Estimated by a model fitted to DFT

Compound	Symmetry	Case	Theory	Remark	Triple donor level (3+/2+) above E_v [eV]
beta-gallia	C2/m	Cu_i-K_i	surrogate hybrid DFT (HSE06)	shallow levels aren't counted	1.5